Compound & Theory & Free energy of grain boundary segregation [eV] \\
\hline
Al with Zn in solid solution (800 K) & ML-r2SCAN & -0.2 \\
Pd with Ge in solid solution (600 K) & ML-r2SCAN & -0.6 \\
Ca in Co at 400 K & ML-r2SCAN & -1.5 \\
Ni with Be in solid solution (800 K) & ML-r2SCAN & -0.4 \\
Ni with Nb in solid solution (500 K) & ML-r2SCAN & -0.6 \\
Mo with La in solid solution (550 K) & ML-r2SCAN & -2.2 \\
Ta with F in solid solution (850 K) & ML-r2SCAN & -1.4 \\
Tl in Ni at 650 K & ML-r2SCAN & -1.0 \\
Ba in Al at 750 K & ML-r2SCAN & -2.2 \\
Ir with Mg in solid solution (650 K) & ML-r2SCAN & -0.4 \\
Ga in Ir at 550 K & ML-r2SCAN & -0.4 \\
N in Ti at 600 K & ML-r2SCAN & -0.1 \\
Cu with S in solid solution (500 K) & ML-r2SCAN & -1.0 \\
Ta with Ti in solid solution (750 K) & ML-r2SCAN & -0.4 \\
W in Al at 800 K & ML-r2SCAN & -0.3 \\
Ru with K in solid solution (550 K) & ML-r2SCAN & -1.7 \\
Cu with Sr in solid solution (850 K) & ML-r2SCAN & -1.9 \\
Ti with In in solid solution (600 K) & ML-r2SCAN & -0.2 \\
Mo with Ru in solid solution (600 K) & ML-r2SCAN & -1.0 \\
Cl solute in hcp Co at 500 K & ML-r2SCAN & -1.1 \\
Pt with H in solid solution (800 K) & ML-r2SCAN & -0.1 \\
Ca in Cu at 650 K & ML-r2SCAN & -1.4 \\
Sr in Pt at 550 K & ML-r2SCAN & -1.5 \\
Al with Sn in solid solution (700 K) & ML-r2SCAN & -0.7 \\
Ni with Sc in solid solution (500 K) & ML-r2SCAN & -1.0 \\
Cu with Sn in solid solution (800 K) & ML-r2SCAN & -0.6 \\
Al with W in solid solution (450 K) & ML-r2SCAN & -0.4 \\
Ti with Be in solid solution (800 K) & ML-r2SCAN & -0.4 \\
Tc in hcp Co at 600 K & ML-r2SCAN & -0.2 \\
Au with Zn in solid solution (550 K) & ML-r2SCAN & -0.2 \\
Pt with Br in solid solution (750 K) & ML-r2SCAN & -0.9 \\
Ni with Au in solid solution (450 K) & ML-r2SCAN & -0.6 \\